Estimated by a model fitted to DFT

Q: What does surrogate r2SCAN+rVV10 give for SrPd₂(111) grown on Sn(110)?
A: The W_sep is 2.09 J m⁻².

Task: estimate the surrogate r2SCAN+rVV10 result for tetragonal YSi₂(103) grown on K₂HgO₂(001) (remark: this method failed a lab check: work of separation).
Answer: W_sep 0.33 J m⁻²